Machine-learning estimates, not calculations

At the ML-HSE06 level, the Cl_C-F_C pair in 4H-SiC (P63mc) shows a complex binding energy for total charge +4 of -0.14 eV.
At the ML-HSE06 level, the Ca_Sn substitutional defect next to one Hf atom in place of a host Sn atom in rutile SnO2 shows a binding energy (positive if they attract) (Fermi level at the conduction band's bottom) of 0.23 eV.